Hi all, just a reminder that the ML-estimated formation enthalpy per atom of Mg₂Se is -0.97 eV/at..

ML-estimated volume per atom of C₂Cd₂GeO₁₁Tb₂ is 12.06 Å³/atom at RT.

Caption: Cr₂S₄Sr (Pnma, no. 62) unit cell. ML-estimated static relative permittivity: 10.6.

One useful number: NiH₈C₆N₂F₂ has an ML-estimated average volume per atom of 9.87 Å³ per atom.

Worth remembering: Ca₅Rh₁₉Sb₁₂ has an ML-estimated volume per atom of 18.57 Å³.

"FeGe₂MnO₆","ML-estimated bulk modulus K","180 GPa"

ML-estimated energy gap of FNa₂Se at 300 K: 2.57 eV

N₂Zn's room-temperature ML-estimated volume modulus is 124 GPa.

Working with MgPt? Remember its ML-estimated highest optical mode frequency is 258 cm⁻¹.

props['SmCoO₂.₂₃₆₅S₀.₇₄₅₅']['ML-estimated energy of formation'] = '-2.46 eV/atom'

It is well established that the ML-estimated energy gap of GdOPSr is 1.79 electronvolts.

props['In₂K₂P₃']['ML-estimated bandgap'] = '1.39 eV'